Surrogate-model predictions for materials that may not exist (not first-principles results).

ML-r2SCAN+rVV10 with HSE06 band edges run on ScPdSb(110)/rhombohedral BaTiO₃(112̄0) finished: band offset VBM(ScPdSb) − VBM(BaTiO₃) = 3.57 eV
ML-r2SCAN+rVV10 with HSE06 band edges run on I-42d ZnSiAs2(110) on Fm-3m GeTe(100) finished: band offset VBM(ZnSiAs₂) − VBM(GeTe) = -0.65 eV
ML-r2SCAN+rVV10 with HSE06 band edges run on GdTaO₄(001)/Bi₂Te₂Se(0001), coincidence cell 2 (remark: 4f levels left out) finished: band offset VBM(GdTaO₄) − VBM(Bi₂Te₂Se) = -2.96 eV
ML-r2SCAN+rVV10 with HSE06 band edges run on OsAl₂(001)/monoclinic HfZrO₄(102̄) [ferroelectric hafnia (210)] finished: band offset VBM(OsAl₂) − VBM(HfZrO₄) = 3.82 eV
ML-r2SCAN+rVV10 with HSE06 band edges run on SrS(100)/MgPdF₆(213̄2̄) finished: band offset VBM(SrS) − VBM(MgPdF₆) = 3.17 eV
ML-r2SCAN+rVV10 with HSE06 band edges run on GaAs(110)/BiOF(001) finished: band offset VBM(GaAs) − VBM(BiOF) = 3.55 eV
ML-r2SCAN+rVV10 with HSE06 band edges run on NaBr(110)/Si₂CN₄(100) finished: band offset VBM(NaBr) − VBM(Si₂CN₄) = -0.25 eV
ML-r2SCAN+rVV10 with HSE06 band edges run on Pm-3m CsBr(110) on I41/a NbO2(101) finished: band offset VBM(CsBr) − VBM(NbO₂) = -2.77 eV